Values estimated by a neural network for materials that may not exist (not calculations)

ML-DFT (r2SCAN) predicts that Ba2CaGa3Sn4 (P-4m2) has an interband part of Im ε(ω) at a photon energy of 5 eV of 5.2.

ML-DFT (r2SCAN) gives La3Mg2Ag3 (P6_3/mcm) an interband part of Im ε(ω) at a photon energy of 0.75 eV of 54.

ML-DFT (r2SCAN) predicts that Ca3AlO4 (Pnma) has a Poisson's ratio (μ) of 0.26.

ML-DFT (r2SCAN) gives Y2Pt3ZnIn4 (P-4m2) an ε_1 at 633 nm of -6.

ML-DFT (r2SCAN) predicts that the Ba3(AlO3)P (0001) surface (P6_3/mmc) has an estimated E_g,surf of 0.4 eV.

ML-DFT (r2SCAN) gives Dy2Rh3Ge5 (Ibam) a lowest principal unscreened plasma frequency of 2.4 eV.

ML-r2SCAN+rVV10 gives Mg15Hf11C27 (P3m1) a cohesive energy of the solid of 6.2 eV/atom.

ML-DFT (r2SCAN) predicts that LiTa3S6 (P6_322) has an elastic modulus (E) of 97 GPa.